Estimates, from a fitted model

compound | ML-estimated microhardness [GPa]
AgDyS3Sr 2.24
OsFeTaB2 17.2
Sn1.9Ni2Fe1.1 4.90
CoFeNiV 2.10
Mn2OSe 2.43
Pd15Si4 4.95
B4Fe3Ge 12.1
Cr2GdSi2 (I4/mmm) 6.4
B5Dy3O12 13.1
CGeZr2 4.59
BaLaAgS3 2.16
CaMn1.6Al0.4Ge2 5.1
GaRh2Zr 7.5
Cr0.5W0.5Si2 (P6222) 12.3
Cu2Pd2Si4Ti2Zr 8.7
CuKNd2Se4 2.20
AsRhRu 5.9
BCo3Sc (No. 221) 11.4
MnSb4 2.16
EuPd0.95Ni0.05Sb 3.28